Approximate values from a learned model for possibly hypothetical materials (not first-principles results):

When K4AgCu3F12 (Im-3) is calculated with ML-HSE06 hybrid DFT, the estimated bandgap is 0.05 eV.
We ran ML-HSE06 hybrid DFT on Ba3O4 (#14) and found that its estimated bandgap is 3.87 eV.